Learned estimates of DFT results for real and hypothetical materials (not first-principles results):

- rhombohedral CoPd2Te2 (cobalt palladium telluride) (R-3m, #166): ML-vdW-DF-cx volume 18.5 Å³/atom
- BaSbAsO6 (P312): ML-r2SCAN vibrational free energy (200 K) 60.9 meV/atom
- trigonal Zr2O3S (P32, #145): ML-r2SCAN+SOC valence spin splitting coefficient α 0.0635 eV Å
- tetragonal Fe4Ir2PtRh2 intermetallic (I4/mmm, #139): ML-r2SCAN spin polarisation at Fermi level -16 %
- monoclinic Ca16Ag3SbTe20 (P21/m, #11): ML-r2SCAN+rVV10 width of hyperbolic range 0.126 eV
- orthorhombic Ba2RhAl7 intermetallic (Cmc21, #36): ML-r2SCAN Debye temperature 332 K
- Ti2Ni2AlBi (I-42d): ML-r2SCAN hole mass (in the ab plane) 2.00 m_e
- monoclinic Cs3PuF7 (cesium plutonium fluoride) (Cm, #8): ML-r2SCAN shifted to the HSE06 gap efficiency of an ideal solar cell 0.5 μm thick by direct absorption 0.1 %